Compound & Functional & Remark & Valence-band offset (LaGaO3 minus LaAl0.5Ga0.5O3) [eV] \\
\hline
LaGaO3/LaAl0.5Ga0.5O3 heterostructure (substrate: Sr0.5Pb0.5Zr0.5Ti0.5O3(001)) & an ML model of a dielectric-dependent hybrid + SOC & this method failed a lab check & -0.08 \\